Output of a DFT surrogate for known or invented materials (not calculations).

tetragonal Zn₅Te₃Se₂ [I4̄m2, No. 119] / ML-r2SCAN+rVV10 / isotope-pure κph at T = 300 K, averaged over directions (BTE, r2SCAN) 10.7 W m-1 K-1
CdAl4Sb4Te [P-3m1] / ML-r2SCAN+rVV10 / isotope-pure κph at T = 300 K, averaged over directions (BTE, r2SCAN) 7.0 W m-1 K-1
film of Sr₃Fe on ZrO₂, with 2 interfacial O atoms per nm² / ML-r²SCAN (remark: a learned potential made the glass; this method failed a lab check) / effective workfunction Φ_eff 3.50 eV
triclinic RaBi₂S₄ (radium bismuth sulfide) [P1̄, No. 2], (111) face, from the bulk band edges / ML-r2SCAN+rVV10 / VBM depth below vacuum 4.93 eV
monoclinic Co₃Ta₂C₄ (cobalt tantalum carbide) [C2/m, No. 12], (111̄) face / ML-r²SCAN / electron work function 4.35 eV
monoclinic Mn₄N₃ (manganese nitride) [C2/m, No. 12] / ML-r2SCAN+rVV10 / formation energy per atom -0.58 eV per atom
tetragonal intermetallic HfVGa(001) slab [I4/mmm, No. 139] / ML-RPBE / ΔE_H (RPBE) -0.34 eV
Bi dissolved in Cu at 400 K / ML-r²SCAN / ΔG_seg at grain boundaries -1.05 eV
alpha-W₂HfO₈, H interstitial (Hᵢ) / ML-HSE06 (remark: further charges may be stable) / (+/0) CTL above the VBM 4.03 eV
rhombohedral GdMnAsPd [R3m, No. 160] / ML-r²SCAN / plasma energy 2.61 eV
Sr(111)/scheelite-structured PbWO₄(101) stack / ML-r2SCAN+rVV10 with HSE06 band edges / Schottky barrier to the conduction band 0.74 eV
RbSbS2 [P21/c], (110) surface, from the bulk band edges / ML-r2SCAN+rVV10 / VBM depth below vacuum 4.44 eV
monoclinic CaCeBr₆ (calcium cerium bromide) [C2/m, No. 12] / ML-r2SCAN+rVV10 / formation energy per atom -1.94 eV per atom
tetragonal Hg₂GeTe₄ [I4̄, No. 82], Te-on-Hg antisite defect (Te_{Hg}) / ML-HSE06 (remark: further charges may be stable) / acceptor ionization energy (0/-) 0.80 eV
amorphous Sb51P15Sn12S22 / ML-r2SCAN+rVV10 (remark: a learned potential made the glass) / ΔE_form -0.03 eV per atom
triclinic Zr₇GdO₁₅F [P1, No. 1] / ML-HSE06 / predicted band gap 5.57 eV
VFeO₄-II, Ti incorporated on the vanadium sublattice (Ti_{V}) / ML-r2SCAN with HSE06 band edges (remark: further charges may be stable) / acceptor ionization energy (0/-) 1.13 eV
orthorhombic K₂CdO₂ (potassium cadmium oxide) [Pbcn, No. 60], Cd monovacancy (V_{Cd}) / ML-r2SCAN with HSE06 band edges (remark: further charges may be stable) / (+/0) CTL above the VBM 0.72 eV
ZrB₂/AlN(0001̄) / ML-r²SCAN / interface energy per unit area 2.18 J/m^2
largely disordered Ni3Hf on amorphous ZrO2 / ML-r²SCAN (remark: a learned potential made the glass) / ideal work of separation with unrelaxed surfaces 3.79 J/m^2
crystalline Pt3Cu on amorphous ZrO2 / ML-r²SCAN (remark: a learned potential made the glass; this method failed a lab check) / effective workfunction Φ_eff 5.10 eV
RhAgZn4 [C2/m] / ML-r²SCAN / formation energy per atom -0.21 eV per atom
RhPb/CdZnTe₂(001) / ML-r²SCAN / interface energy per unit area 0.49 J/m^2
orthorhombic CaZn₂As₂ (calcium zinc arsenide) [Pnma, No. 62], (102) face / ML-r2SCAN+rVV10 / specific surface energy 0.77 J/m^2